Surrogate-model predictions

{"formula": "baddeleyite-type HfO2", "case": "defect pair of O-site I and a Cr interstitial (I_O–Cr_i)", "xc": "ML-predicted HSE06 hybrid DFT", "binding energy (positive if they attract) (I_O(+1) + Cr_i(0) → I_O–Cr_i(+1)) [eV]": 0.56}